Crystal  Symmetry  Theory  Estimated E_gap with SO coupling [eV]
ZnSrOTe  P63mc, hexagonal  ML-HSE06+D3  2.71
SrPdS2O8  R-3, rhombohedral  ML-DFT-HSE06  3.61
Ba11SrAs3P6Pt12  R-3m  ML-DFT-r2SCAN  0.00
C10H17Se3PbS2  P-1, triclinic  ML-r2SCAN+rVV10  1.50
Pt4Ga4Si3  C2/c, monoclinic  ML-DFT-r2SCAN  0.00
U2NaCs3Te6  Cm, monoclinic  ML-r2SCAN+rVV10  0.29
KTe3  Cmcm, orthorhombic  ML-r2SCAN+rVV10  0.00
AlBaP  P-6m2, hexagonal  ML-r2SCAN+rVV10  0.00
Na2H2PbO4  C2/m  ML-DFT-r2SCAN  1.81
ZnCdTi2  Immm, orthorhombic  ML-DFT-r2SCAN  0.00
Zn4Ag6Ba  P1, triclinic  ML-DFT-r2SCAN  0.00
TiHgO3  P-6c2, hexagonal  ML-r2SCAN+U+rVV10  1.86